Zr2MgIr2 (Immm) was studied in ML-r²SCAN, where its 550 nm reflectance equals 46.0 %.

hexagonal SnGaZr₄N₂ (P-6m2) was studied in ML-r²SCAN, where its θ_Debye equals 449 K.

cubic CdSe(110) on a tetragonal MgF₂(110) substrate was studied in ML-r²SCAN+rVV10, where its closest atomic contact across the interface equals 2.38 Å.

tetragonal Ni₂TiSi (I4₁/amd) was studied in ML-r²SCAN, where its θ_Debye equals 491 K.